crystal; symmetry; theory; unscreened Drude plasma frequency ħω_p [eV]
Rh3ZnGa2; P4/mmm; ML-r2SCAN meta-GGA; 5.07